Task: estimate the ML-r²SCAN+rVV10 result for Sm4VSiTe5 (Cmmm, #65).
Answer: ΔHf -1.38 eV/atom

Task: estimate the ML-r2SCAN result for Ca3ZrCoCuSn7 (P21/m, #11).
Answer: ΔHf -0.42 eV/atom

Task: estimate the ML-r2SCAN result for Na3LiTa2Cr2S8 (P1, #1).
Answer: ΔHf -1.27 eV/atom

Task: estimate the ML-r2SCAN result for Hf3NpSc5Zn3N12 (P4/mmm, #123).
Answer: ΔHf -1.62 eV/atom